Output of a DFT surrogate for possibly hypothetical materials (not first-principles results).

InP–GaSb0.9375As0.0625 heterointerface on a (110) InP substrate / ML-HSE06 + SOC (remark: this method failed a lab check) / electron barrier from the first layer into the second 0.39 eV
Ge–Ge0.21875Si0.78125 heterointerface on a (001) Ge substrate / ML-HSE06 + SOC (remark: this method failed a lab check) / electron barrier from the first layer into the second -0.61 eV
GaP/AlAs on GaP(110) / ML-HSE06 + SOC (remark: this method failed a lab check) / electron barrier from the first layer into the second -0.67 eV
GaAs0.125Sb0.875/InP on InAs(110) / ML-HSE06 + SOC (remark: this method failed a lab check) / electron barrier from the first layer into the second -0.45 eV
Ga0.8125In0.1875P–GaSb0.9375As0.0625 heterointerface on a (001) InP substrate / ML-HSE06 + SOC (remark: this method failed a lab check) / electron barrier from the first layer into the second 0.38 eV
GaSb–GaSb0.5P0.5 heterointerface on a (001) AlAs0.6875P0.3125 substrate / ML-HSE06 + SOC (remark: this method failed a lab check) / electron barrier from the first layer into the second 0.15 eV
In0.5625Al0.125Ga0.3125Sb–InSb0.1875As0.8125 heterointerface on a (001) Al0.5Ga0.5As0.25Sb0.75 substrate / ML-HSE06 + SOC (remark: this method failed a lab check) / electron barrier from the first layer into the second -0.89 eV
In0.9375Al0.0625As0.9375Sb0.0625–In0.625Al0.375As0.5Sb0.5 heterointerface on a (001) InP substrate / ML-HSE06 + SOC (remark: this method failed a lab check) / electron barrier from the first layer into the second 0.74 eV
AlSb0.1875As0.8125–AlP0.125As0.875 heterointerface on a (001) GaAs substrate / ML-HSE06 + SOC (remark: this method failed a lab check) / electron barrier from the first layer into the second 0.00 eV
GaP0.75Sb0.25/InP on GaAs(001) / ML-HSE06 + SOC (remark: this method failed a lab check) / electron barrier from the first layer into the second -0.40 eV
Ge–Ge0.5Si0.5 heterointerface on a (001) GaAs substrate / ML-HSE06 + SOC (remark: this method failed a lab check) / electron barrier from the first layer into the second -0.27 eV
In0.5Ga0.5P/In0.6875Al0.3125As on GaAs(110) / ML-HSE06 + SOC (remark: this method failed a lab check) / electron barrier from the first layer into the second -0.34 eV
Ga0.375In0.625As–In0.25Al0.75As0.75Sb0.25 heterointerface on a (001) GaP substrate / ML-HSE06 + SOC (remark: this method failed a lab check) / electron barrier from the first layer into the second 0.19 eV
Ga0.5625In0.4375As–InAs heterointerface on a (001) InP substrate / ML-HSE06 + SOC (remark: this method failed a lab check) / electron barrier from the first layer into the second -0.19 eV
GaAs–Al0.75Ga0.25As0.6875Sb0.3125 heterointerface on a (001) Si0.5Ge0.5 substrate / ML-HSE06 + SOC (remark: this method failed a lab check) / electron barrier from the first layer into the second 0.03 eV
ZnSe0.0625S0.9375–Ga0.3125Al0.6875P heterointerface on a (110) Al0.125Ga0.875P substrate / ML-HSE06 + SOC (remark: this method failed a lab check) / electron barrier from the first layer into the second -0.23 eV